# A fitted model's guesses (not calculations)

compound, symmetry, system, theory, remark, result
barium orthogermanate (010), No. 62, from the bulk band edges, ML-r²SCAN, -, ionization energy 5.98 eV
Ru(0001) on C-ended Ti3AlC(001) (antiperovskite structure), -, -, ML-r2SCAN+rVV10, this method failed a lab check, work of separation 4.59 J/m²